Task: estimate the ML-r²SCAN result for Ba5Ca2Al4Pt3 (space group P1).
Answer: orientation-averaged linear expansion coefficient α(300 K) 15 ppm/K

Task: estimate the ML-r²SCAN result for GaIn2Sr (space group R-3m).
Answer: room-temperature resistivity 36 μΩ·cm

Task: estimate the ML-r²SCANh result for InTlO4H2 (space group P1) (remark: without LO-TO splitting).
Answer: highest Γ-point phonon frequency 2931 cm⁻¹

Task: estimate the ML-r²SCAN result for AuTlS (space group P42/nmc).
Answer: CBM effective mass 0.3 m₀

Task: estimate the ML-r²SCAN result for Al2Ba3O6 (space group I4/mmm).
Answer: static dielectric constant 16

Q: What does ML-r²SCAN+U give for Mn2MgFr3F9 (space group P-3m1)?
A: The estimated VBM–CBM gap is 4.7 eV.

Q: What does ML-r²SCAN give for Mo6NdTe8 (space group R-3)?
A: The B_0 is 62 GPa.

Task: estimate the ML-r²SCAN+rVV10 with HSE06 band edges result for the R-3m BaSiF6(11-20)/R-3m Ge4As2Te7(0001) interface.
Answer: band offset VBM(BaSiF6) − VBM(Ge4As2Te7) -5.8 eV

Q: What does an ML model of a dielectric-dependent hybrid + spin-orbit coupling give for the β-Ga1.5In0.5O3/β-AlGa0.5In0.5O3 heterojunction, pseudomorphic on β-Ga2O3(010) (remark: this method failed a lab check)?
A: The band offset CBM(β-AlIn0.5Ga0.5O3) − CBM(β-In0.5Ga1.5O3) is 0.5 eV.

Q: What does ML-r²SCAN+rVV10 give for amorphous Si76N16O8 at 2.595 g/cm³ (remark: a learned potential made the glass)?
A: The Young's modulus of elasticity is 138 GPa.

Q: What does ML-r²SCAN+U give for LiCoLaF6 (space group P42nm)?
A: The modulus of rigidity is 25 GPa.

Task: estimate the ML-HSE06 + spin-orbit coupling result for the GaP/In0.4375Al0.1875Ga0.375As heterojunction, pseudomorphic on InP(001) (remark: this method failed a lab check).
Answer: band offset CBM(In0.4375Al0.1875Ga0.375As) − CBM(GaP) -0.1 eV

Task: estimate the ML model of a dielectric-dependent hybrid + spin-orbit coupling result for Ba0.5Pb0.5TiO3/K0.5Ag0.5Nb0.75Sb0.25O3 on SrHf0.5Ge0.5O3(001) (remark: this method failed a lab check).
Answer: band offset CBM(K0.5Ag0.5Nb0.75Sb0.25O3) − CBM(Ba0.5Pb0.5TiO3) -0.3 eV

Q: What does ML-r²SCAN give for a neutral vacant P site in niobium oxyphosphate (space group Pnma) (P-rich chemical potentials)?
A: The defect formation enthalpy ΔH_f is 12.7 eV.

Task: estimate the ML-r²SCAN result for PdCuIn2 (space group P21/m).
Answer: plasma frequency ω_p 6.8 eV

Task: estimate the ML-r²SCAN+rVV10 with HSE06 band edges result for a film of P63/mcm V5Si3(0001) on P63mc AlN(0001)A, lattice match 2 (remark: this method failed a lab check).
Answer: Schottky barrier to the conduction band 2.5 eV

Q: What does ML-r²SCAN+rVV10 give for a-GeS (atomic ratio Ge:S = 66:34) (remark: a learned potential made the glass)?
A: The formation energy relative to the pure elements is 0.0 eV/atom.

Q: What does ML-HSE06 give for Y2BeCdS5 (space group P2/m)?
A: The high-frequency dielectric constant ε_∞ is 6.1.

Task: estimate the ML-r²SCAN+rVV10 with HSE06 band edges result for a film of C2/m Ni3Sn4(001) on P63mc CdSe(11-20) (remark: this method failed a lab check).
Answer: Schottky barrier to the conduction band 0.1 eV

Task: estimate the ML-r²SCAN result for a neutral vacant Ag site in AlAg2Se2S (space group Cc) (Ag-rich chemical potentials).
Answer: defect formation enthalpy ΔH_f 1.0 eV

Q: What does ML-r²SCAN+rVV10 with HSE06 band edges give for a film of P-3m1 Sb2Te(0001) on P4/nmm BaHCl(001) (remark: this method failed a lab check)?
A: The Schottky barrier to the conduction band is 2.5 eV.

Task: estimate the ML-HSE06 result for the luzonite-type Ga3InN4 (100) surface (from the bulk band edges).
Answer: valence band maximum below the vacuum level 5.7 eV

Q: What does ML-r²SCAN give for NaSeO2 (space group P2/c)?
A: The high-frequency dielectric constant ε_∞ is 3.3.

Q: What does ML-r²SCAN+rVV10 give for Pnma SrHfO3(001) on Pnna BiTaO4(010) (remark: this method failed a lab check)?
A: The work of interfacial separation is 1.0 J/m².